{"compound": "Eu2TiO5", "space_group": "Pnma", "system": "substitutional fluorine on the oxygen site (FO)", "method": "ML-HSE06", "remark": "further charges may be stable", "transition level above valence band (+1/0) [eV]": 2.9}
{"compound": "SiO2", "space_group": "C222_1", "system": "platinum at an interstitial site (Pt_i)", "method": "ML-r²SCAN with HSE06 band edges", "remark": "further charges may be stable", "transition level above valence band (0/-1) [eV]": 5.5}
{"compound": "Gd2Zn2O5", "space_group": "P2/m", "method": "ML-HSE06", "electronic permittivity": 3.9}
{"compound": "K(110)/MoO2(−101) interface", "method": "ML-r²SCAN+rVV10", "remark": "this method failed a lab check", "work of separation [J/m²]": 1.2}
{"compound": "cubic NiAl(110) grown on orthorhombic TiSi(110)", "method": "ML-r²SCAN+rVV10", "remark": "this method failed a lab check", "work of separation [J/m²]": 2.7}
{"compound": "ScV5Cu4P2O23", "space_group": "Pc", "method": "ML-r²SCAN+U", "remark": "without LO-TO splitting", "highest zone-center phonon [cm⁻¹]": 1124}
{"compound": "film of Ru3Cu on Al2O3", "method": "ML-r²SCAN", "remark": "a learned potential made the glass; this method failed a lab check", "effective work function [eV]": 4.4}
{"compound": "TaAl3 on Ga2AsSb(001)", "method": "ML-r²SCAN with HSE06 band edges", "remark": "this method failed a lab check", "electron barrier [eV]": 0.0}
{"compound": "monoclinic Sc2Si2O7(010)/cubic K2Pt(111) heterointerface", "method": "ML-r²SCAN+rVV10 with HSE06 band edges", "valence offset (film less substrate) [eV]": -2.6}
{"compound": "Zn4NiSe5", "space_group": "P1", "method": "ML-r²SCAN", "bulk modulus [GPa]": 64}
{"compound": "Sr6Ca4Nb5Mo5O30", "space_group": "P1", "method": "ML-r²SCAN+U", "remark": "without LO-TO splitting", "highest zone-center phonon [cm⁻¹]": 811}
{"compound": "Nb", "space_group": "Im-3m", "system": "dilute Mn solute", "method": "ML-r²SCAN", "heat of solution from its element [eV]": 0.2}
{"compound": "InAs1−xPx (x = 0.125)/GaAs1−xSbx (x = 0.25) grown on GaAs(001)", "method": "ML-HSE06 with spin–orbit coupling", "remark": "this method failed a lab check", "hole barrier from the first layer into the second [eV]": -0.1}
{"compound": "InAs1−xSbx (x = 0.1875)/AlxGa1−xSb (x = 0.5625) grown on InP(001)", "method": "ML-HSE06 with spin–orbit coupling", "remark": "this method failed a lab check", "hole barrier from the first layer into the second [eV]": -0.2}
{"compound": "HfTiB4PtO11", "space_group": "I4mm", "method": "ML-r²SCAN", "estimated band gap [eV]": 1.6}
{"compound": "(112) Ca2AgIn7 surface", "space_group": "P-4m2", "method": "ML-PBEsol", "surface energy [J/m²]": 0.6}
{"compound": "Sr6Y3Ni4Sb3O24", "space_group": "P21", "method": "ML-r²SCAN and HSE06", "static dielectric constant": 18}
{"compound": "KNbO3/PbSnO3 on NdScO3(001)", "method": "an ML model of a dielectric-dependent hybrid with spin–orbit coupling", "remark": "this method failed a lab check", "electron barrier from the first layer into the second [eV]": 0.6}
{"compound": "BaNdCN3", "space_group": "Cmcm", "method": "ML-r²SCAN+rVV10", "shear modulus [GPa]": 32}
{"compound": "LiSbS2", "space_group": "I-42d", "method": "ML-r²SCAN", "mean linear thermal expansion at 300 K [ppm/K]": 18}
{"compound": "(100) Y12Ge5S28 surface", "space_group": "P1", "method": "ML-r²SCAN+rVV10", "ionization energy [eV]": 5.7}
{"compound": "amorphous Zr49Al29Ni22 oxide", "method": "ML-r²SCAN+rVV10", "remark": "a learned potential made the glass", "formation energy [eV/atom]": -3.3}
{"compound": "Ti9Sn8Mo12Au3", "space_group": "R3m", "method": "ML-r²SCAN", "plasma frequency [eV]": 1.7}
{"compound": "Nb2AuGa3", "space_group": "P63/mmc", "method": "ML-r²SCAN", "formation energy [eV per atom]": -0.3}